Q: What does ML-DFT-HSE06 give for Pt5SiSn (P4/mmm)?
A: The estimated band gap is 0.00 eV.